Predictions of a model fitted to DFT for known or invented materials (not first-principles results):

Task: estimate the ML-HSE06 result for Fe2OS2 [Pnn2].
Answer: reflectance in the transparent region below the gap 0.21